Estimated by a model fitted to DFT

formula  space group  case  theory  result
ordered Hf₀.₅Zr₀.₅O₂  #7  indium–silicon complex (InZr–SiHf), chemically ordered alloy  ML-predicted HSE  binding energy (positive if they attract) (In_Zr(-1) + Si_Hf(0) → In_Zr–Si_Hf(-1)) 0.33 eV
diamond cubic silicon  #227  hafnium–iron complex (Hf_Si–Feᵢ)  ML-estimated HSE  binding energy (positive if they attract) (Hf_Si(0) + Fe_i(+1) → Hf_Si–Fe_i(+1)) 0.3 eV